a Pd2B(101) (Pnnm) contact on GeSe(100) (Pnma) was studied in ML-r2SCAN+rVV10 with HSE06 band edges (remark: this method failed a lab check), where its electron barrier equals 0.76 eV.

MgNi3Zn2 (P6/mmm) was studied in ML-r2SCAN, where its shear modulus equals 63 GPa.

monoclinic Ag3 Cu1 In4 La8 Se20 (C2/c) was studied in ML-HSE06, where its estimated band gap equals 1.99 eV.

Within ML-r2SCAN, the LaPd5/ZnO(000-1) metal-semiconductor junction is found to have an interface energy of -0.43 J/m².

Within ML-r2SCAN+rVV10, triclinic C13H8CuN4O6 (P-1) is found to have an electron effective mass of 19.1 electron masses.

the NaTaO3/PbSnO3 heterojunction, pseudomorphic on KTaO3(001) was studied in an ML model of a dielectric-dependent hybrid + spin-orbit coupling (remark: this method failed a lab check), where its electron barrier from the first layer into the second equals -0.28 eV.

Within ML-RPBE, tetragonal Ge10 Lu2 Mn8 Zn3 (310) (I4/mmm) is found to have an adsorption energy of H by RPBE of -0.46 eV.

Within ML-r2SCAN, amorphous SiYAlOx (Si:Y:Al = 89:8:3) (remark: a learned potential made the glass) is found to have a formation energy of -2.98 eV/atom.

amorphous Mo52Sn48 oxynitride with 27% N was studied in ML-r2SCAN with HSE06's shift (remark: a learned potential made the glass; this method failed a lab check), where its estimated Tauc gap equals 2.93 eV.

The (101) surface of Ni9S (I4/mmm) was studied in ML-r2SCAN+rVV10, where its surface energy equals 2.07 J/m².

Within ML-r2SCAN, Ca3Ga on amorphous Al2O3 (remark: a learned potential made the glass; this method failed a lab check) is found to have an effective work function of 3.24 eV.

Within ML-HSE06, triclinic Br14 Co2 Cu2 Rb3 V1 (P-1) is found to have an estimated band gap of 1.16 eV.

Within ML-r2SCAN, monoclinic Hf6 O40 Pt3 Sn11 (P2/m) is found to have a hole mass of 2.59 m_e.

Within ML-HSE06 + spin-orbit coupling, GaAs0.5Sb0.5/In0.0625Ga0.9375As0.3125Sb0.6875 on InP(001) (remark: this method failed a lab check) is found to have an electron barrier from the first layer into the second of 0.07 eV.

Within ML-r2SCAN+rVV10 with HSE06 band edges, Cd(0001)/K-terminated KMgF3(001) is found to have an electron barrier of 4.78 eV.

Within ML-r2SCAN+rVV10 with HSE06 band edges, an Ac(100) (Fm-3m) contact on SrIn2O4(001) (Pnma) (remark: this method failed a lab check) is found to have an electron barrier of -0.23 eV.